monoclinic AuCsI<sub>4</sub> in P2<sub>1</sub>/c, No. 14; ML-r2SCAN and r2SCAN+rVV10; total (electronic + ionic) dielectric constant: 8.9
K2CoSe2 in Immm; ML-r2SCAN and r2SCAN+rVV10; total (electronic + ionic) dielectric constant: 7.5
monoclinic Ni<sub>3</sub>Li<sub>4</sub>Na<sub>4</sub>TeO<sub>12</sub> in Cc, No. 9; ML-r2SCAN+U and HSE06; total (electronic + ionic) dielectric constant: 10.7
monoclinic W<sub>3</sub>Zr<sub>3</sub>Y<sub>6</sub>N<sub>16</sub> in Pm, No. 6; ML-DFT (r2SCAN); total (electronic + ionic) dielectric constant: 22.4
monoclinic Co<sub>3</sub>YO<sub>6</sub> in P2<sub>1</sub>/c, No. 14; ML-hybrid DFT (HSE06); total (electronic + ionic) dielectric constant: 12.2
NaGa2AsS2 in I-4m2; ML-r2SCAN and r2SCAN+rVV10; total (electronic + ionic) dielectric constant: 9.4
orthorhombic In<sub>2</sub>Ca<sub>3</sub>As<sub>4</sub> in Pnnm, No. 58; ML-DFT (r2SCAN); total (electronic + ionic) dielectric constant: 20.2
monoclinic ordered Bi<sub>2</sub>Se<sub>2.5</sub>S<sub>0.5</sub> in Cm, No. 8; ML-r2SCAN and r2SCAN+rVV10; total (electronic + ionic) dielectric constant: 67